Output of a DFT surrogate for real and hypothetical materials:

ML-r²SCAN run on a-SiO2-La2O3-Sc2O3-Y2O3 (molar ratio 62.1:26.2:9:2.8) (remark: a learned potential made the glass) finished: formation energy = -3.41 eV per atom